Learned estimates of DFT results for real and hypothetical materials.

Q: What does ML-DFT (r2SCAN) give for GeOSe in Cc?
A: The average electron effective mass is 0.43 m₀.

Q: What does ML-DFT (r2SCAN) give for Si$_5$As$_2$ in C2/m?
A: The average electron effective mass is 0.33 m₀.

Q: What does ML-r²SCAN+U give for MoO(TeO$_4$) in P6$_3$22?
A: The average electron effective mass is 2.09 m₀.

Task: estimate the ML-r²SCAN+rVV10 result for HfSnS$_3$ in Pnma.
Answer: average electron effective mass 0.77 m₀

Q: What does ML-r²SCAN+rVV10 give for Cs$_2$Ga$_2$As$_2$O in C2/m?
A: The average electron effective mass is 0.31 m₀.

Q: What does ML-DFT (r2SCAN) give for Sc$_2$GaO$_4$ in C2/c?
A: The average electron effective mass is 1.77 m₀.

Q: What does ML-DFT (r2SCAN) give for Cs$_2$PbTe$_3$O$_{12}$ in R-3m?
A: The average electron effective mass is 0.35 m₀.

Task: estimate the ML-r²SCAN+rVV10 result for YBiCo2Se5 in Cmcm.
Answer: average electron effective mass 1.75 m₀